Surrogate-model predictions

compound & functional & remark & result \\
\hline
trinickel diselenide (10-11)/strontium hafnate (010) junction & ML-estimated r²SCAN+rVV10 & this method failed a lab check: work of separation & work per unit area to separate the interface into two free surfaces 0.97 J/m^2 \\
lanthanum antimonide (100)/lithium oxide (111) junction & ML-estimated r²SCAN+rVV10 & this method failed a lab check: work of separation & work per unit area to separate the interface into two free surfaces 0.35 J/m^2 \\
scandium digermanide (010)/titanium silicon carbide (0001) junction & ML-estimated r²SCAN+rVV10 & - & work per unit area to separate the interface into two free surfaces 4.74 J/m^2 \\
tantalum nitride (11-20) (P-6m2)/LaMg (110) junction & ML-estimated r²SCAN+rVV10 & - & work per unit area to separate the interface into two free surfaces 2.88 J/m^2 \\
bismuth (0001)/tungsten disilicide (001) junction & ML-estimated r²SCAN+rVV10 & - & work per unit area to separate the interface into two free surfaces 0.88 J/m^2 \\
Fm-3m Co2MnSi(111) on I4/mmm ZrH2(101) & ML-estimated r²SCAN+rVV10 & - & work per unit area to separate the interface into two free surfaces 3.14 J/m^2 \\
ruthenium dioxide (100)/barium metaplumbate (001) junction & ML-estimated r²SCAN+rVV10 & this method failed a lab check: work of separation & work per unit area to separate the interface into two free surfaces 1.77 J/m^2 \\
indium phosphide (100)/SmSF (001) junction & ML-estimated r²SCAN+rVV10 & - & work per unit area to separate the interface into two free surfaces 0.45 J/m^2 \\
HfRu (111)/RbHoS2 (10-14) junction & ML-estimated r²SCAN+rVV10 & this method failed a lab check: work of separation & work per unit area to separate the interface into two free surfaces 1.66 J/m^2 \\
I-42d AgInSe2(103) on F-43m ZnTe(110) & ML-estimated r²SCAN+rVV10 & - & work per unit area to separate the interface into two free surfaces 0.42 J/m^2 \\
Al3Sc (111) on a diniobium carbide (01−12) (anti-CdI2 structure) substrate & ML-estimated r²SCAN+rVV10 & this method has passed no lab check, and failed one on pairs that react & reversible work per unit area to separate the interface into two free surfaces 2.95 J/m^2 \\
Ti5Te4 (110)/neodymium oxide (01-11) junction & ML-estimated r²SCAN+rVV10 & this method failed a lab check: work of separation & work per unit area to separate the interface into two free surfaces 1.26 J/m^2 \\